Estimated by a model fitted to DFT

ZrH2 (101) grown on SrBi2Ta2O9 (100) by estimated r2SCAN+rVV10 (remark: this method failed a lab check: work of separation) => ideal work of separation 2.3 J/m2
OsAs2 (101) grown on HfPdSn (100) by estimated r2SCAN+rVV10 => ideal work of separation 2.9 J/m2
R-3m PdCoO2(01-15) on I4/mmm NbPd3(112) by estimated r2SCAN+rVV10 => ideal work of separation 3.2 J/m2
SrS (100) grown on SrCuAs (10-10) by estimated r2SCAN+rVV10 => ideal work of separation 0.9 J/m2